Machine-learning estimates, not calculations

monoclinic HfO₂, manganese–yttrium defect pair (Mnᵢ–Y_Hf); ML-HSE06; binding energy for (Y_Hf–Mnᵢ)²⁻ from Y_Hf⁻ + Mnᵢ⁻ (positive = bound): -0.02 eV
4H-SiC (space group P6₃mc, hexagonal), magnesium–indium defect pair (Mg_Si–In_Si); ML-estimated HSE06 (remark: shallow levels aren't counted); transition level ε(2-/3-) measured from the VBM: 1.82 eV
α-quartz SiO₂, vacancy-assisted diffusion of substitutional fluorine on oxygen sites, 3+ charge state; estimated r2SCAN; migration barrier: 3.28 eV
hexagonal GaN, potassium–chlorine defect pair (Kᵢ–Clᵢ); ML-predicted HSE06; binding energy for (Clᵢ–Kᵢ)⁺ from Clᵢ⁰ + Kᵢ⁺ (positive = bound): 0.35 eV
c-Si, hydrogen–phosphorus defect pair (Hᵢ–P_Si); ML-estimated HSE06 (remark: shallow levels aren't counted); transition level ε(2+/0) measured from the VBM: 0.08 eV